All results below come from a machine-learned surrogate that estimates what the named method would give; none is a calculation or measurement. Some random noise has been added.

Density functional theory with estimated DFT-r2SCAN puts the energy of segregation (dopant at the optimal interface site minus dopant in the semiconductor) for germanium occupying one Si site at the plane of contact between IrGe and Si(111) (remark: an idealized interface) at 0.5 eV.
What does estimated r2SCAN+rVV10 give for the relaxed interfacial work of separation of the Co(0001)/La2SiO5(100) (X1 oxyorthosilicate structure) interface after the addition of chromium at a dose of 7.6e14 cm^-2 (remark: this method failed a lab check: a work of adhesion's change between two substrates)? 1.62 J/m2.
For the binding energy (positive if they attract) (between neutral defects) of interstitial iron paired with interstitial iron in rocksalt MgO, estimated DFT-HSE06 yields about 3.7 eV.
The interface segregation energy that estimated DFT-r2SCAN assigns to hydrogen at an interstitial site at the CaBi2 (relaxed from COD 7226121)/SiGe(001) interface (remark: an idealized interface) is -1.0 eV.
This section concerns interstitial S next to interstitial Zn in zinc-blende SiGe (F-43m, an ordered alloy), whose binding energy E$_{b}$ (neutral pair from neutral constituents, energy cost of separating the pair) in estimated DFT-HSE06 is 1.1 eV.
With exchange and correlation described by estimated DFT-r2SCAN, the relaxed work of adhesion for a layer of Bi(0001) on a substrate of Al-terminated Nb2AlC(0001) (211 MAX structure) with chlorine at a coverage of 1.86 ML sandwiched between them (remark: not checked against measurements) is 0.1 J/m2.
The estimated DFT-r2SCAN result for the segregation energy per atom (most stable interface position minus a position inside the semiconductor) of the palladium interstitial in the interfacial region of BaSi6/Si(001) (remark: an idealized interface) is -1.73 eV.
The estimated DFT-HSE06 result for the binding energy (positive if they attract) (between neutral defects) of a carbon interstitial next to silicon incorporated on the nitrogen sublattice in boron nitride (F4̄3m) is 2.3 eV.
The estimated r2SCAN+rVV10 value of the relaxed work of separation for the interface between Os(0001) and PbF2(110) (fluorite structure) containing nitrogen impurities at 1.3e15 cm⁻² (remark: this method failed a lab check: a work of adhesion's change between two substrates) is about 0.5 J/m2.
In the case of a vacancy with one Al and three In on neighbouring lattice sites in Ge, the overall cluster binding energy (all species neutral, positive when more stable than the fully separated parts) from estimated DFT-HSE06 is 3.7 eV.
Applied to Al3Sc(111) on TiSi2(111) (C49 structure) with sulfur at 2.9 atoms per nm² where the two meet (remark: not checked against measurements), estimated DFT-r2SCAN gives the relaxed separation work as 1.2 J/m2.
[estimated DFT-HSE06] The association energy (neutral pair from neutral constituents, energy cost of separating the pair) for W on Al's site next to interstitial Fe in zinc-blende AlAs (F-43m) is 2.12 eV.
The estimated DFT-HSE06 number for the complex binding energy (positive if bound) for neutral defects of Hf$_{\mathrm{i}}$–Ru$_{\mathrm{Ge}}$ in zinc-blende Si$_{0.5}$Ge$_{0.5}$ (F$\bar{4}$3m, cubic, ordered alloy) is about 2.05 eV.
What does estimated DFT-HSE06 give for the binding energy (positive if they attract) (between neutral defects) of the selenium–molybdenum complex (Se_Si–Mo_Si) in elemental silicon-I? 2.23 eV.
In this work, the association energy (isolated defects minus complex) for neutral pair from neutral constituents for the As-Y pair (As_{O}–Y_{Al}) in rhombohedral lanthanum aluminate at the estimated DFT-HSE06 level is about -0.9 eV.
The predicted pair binding energy (neutral pair from neutral constituents, isolated defects minus complex) for a chlorine-for-oxygen substitution adjacent to the zirconium interstitial in Cu2O (Pn-3m), using estimated DFT-HSE06, is 1.2 eV.
The association energy (positive means attraction) for neutral pair from neutral constituents that estimated DFT-HSE06 assigns to Br on Ge's site next to Mo on Ge's site in diamond-cubic Ge (Fd-3m) is 1.6 eV.
